Estimates, from a fitted model

The ML-estimated bandgap of triclinic Si4Sb3.9In0.1Ru (P1, #1), for what it's worth, is 0.86 eV.
The ML-estimated band gap of TeS is 1.18 eV at ambient temperature.
The ML-estimated band gap of SrZr(NO4)2 takes the value 4.57 electron-volts.
Working with Na4CrNiO6? Remember its ML-estimated band gap is 0.83 eV.
The ML-estimated band gap energy of Mg2As5Cl3O16 is generally given as 5.12 electron volts.
Reminder to self: ML-estimated band gap of K9Tm2Sb5 = 0.69 eV.
Just to confirm, the room-temperature ML-estimated band gap of BaYCuO3 is 3.20 eV.
Lab notebook, p. 12: Eu3Ag2Ga2Se8, ML-estimated bandgap = 1.47 eV
A: KSmTe2 has an ML-estimated forbidden gap of 2.27 electron volts.
Sr3P2Se8's ML-estimated bandgap is 2.10 electron volts.
The ML-estimated energy gap of SiIn4S4 (room temperature) is 1.98 eV.
Subject: cubic AlGaHg5Te8 [F-43m, #216] ML-estimated band gap
Hi, the value is 0.62 eV.
Hi all, just a reminder that the ML-estimated band gap of Cs2B4O7 is 7.7 eV.
Summary
Tb5As2O10Cl
ML-estimated band gap: 3.77 eV
Hint: KSi2F7 has an ML-estimated band gap of 7.99 electronvolts.
orthorhombic Na3Al6NO13 (Pnma, #62) has an ML-estimated band gap of 6.72 eV at room temperature.